Estimates for ideal, clean interfaces

When the C15 NdMg2(110)/fcc Al(110) interface is calculated with ML-predicted r²SCAN+rVV10, the work of separation W_sep is 2.1 J m⁻². We ran ML-predicted r²SCAN+rVV10 on C2/m CuAl(001) on F-43m NdPdBi(110) (remark: this method failed a lab check: work of separation) and found that its work of separation W_sep is 2 J m⁻². When the GaN(10−10) (wurtzite structure)/Pt(001) interface is calculated with ML-predicted r²SCAN+rVV10 (remark: this method failed its lab check), the work of separation W_sep is 2.8 J m⁻². When the cubic InP(100)/cubic Ge(100) interface is calculated with ML-predicted r²SCAN+rVV10, the work of separation W_sep is 2.1 J m⁻². We ran ML-predicted r²SCAN+rVV10 on the Ta2C(0001) (anti-CdI2 structure)/Os(0001) interface (remark: this method has passed no lab check, and failed one on pairs that react) and found that its work of separation W_sep is 6.3 J m⁻². When P6/mmm BaAg5(0001) on Im-3m W(100) is calculated with ML-predicted r²SCAN+rVV10, the work of separation W_sep is 2.9 J m⁻². When the bcc Li(100)/hexagonal Cr2AlC(0001) interface is calculated with ML-predicted r²SCAN+rVV10, the work of separation W_sep is 2.2 J m⁻². We ran ML-predicted r²SCAN+rVV10 on Zr(0001) on MgAl2O4(001) (spinel structure) (remark: this method failed a lab check: a work of adhesion's change between two substrates) and found that its work of separation W_sep is 1.4 J m⁻². When the monoclinic TaTe2(20-1)/trigonal MgI2(0001) interface is calculated with ML-predicted r²SCAN+rVV10 (remark: this method failed a lab check: work of separation), the work of separation W_sep is 0.2 J m⁻². We ran ML-predicted r²SCAN+rVV10 on the WC-type ZrTe(10-10)/orthorhombic CoGe2(110) interface and found that its work of separation W_sep is 1.1 J m⁻². When the hexagonal Sc5Ge3(10-11)/anti-ThCr2Si2-type Gd2BiO2(103) interface is calculated with ML-predicted r²SCAN+rVV10, the work of separation W_sep is 2 J m⁻². When F-43m NiMnSb(110) on Pm-3m CsBr(110) is calculated with ML-predicted r²SCAN+rVV10 (remark: this method failed a lab check: work of separation), the work of separation W_sep is 0.6 J m⁻². When the monoclinic Ta6S(10-1)/cubic LaNi2(110) interface is calculated with ML-predicted r²SCAN+rVV10, the work of separation W_sep is 3.6 J m⁻². We ran ML-predicted r²SCAN+rVV10 on I4/mmm In(101) on I4/mmm Tb2O2Te(101) (remark: this method failed a lab check: work of separation) and found that its work of separation W_sep is 0.8 J m⁻². When P6/mmm LaCu2(10-11) on Pnnm FeAs2(001) is calculated with ML-predicted r²SCAN+rVV10 (remark: this method failed a lab check: work of separation), the work of separation W_sep is 2.7 J m⁻². We ran ML-predicted r²SCAN+rVV10 on the cubic IrP3(100)/tetragonal LiOH(001) interface and found that its work of separation W_sep is 0.2 J m⁻².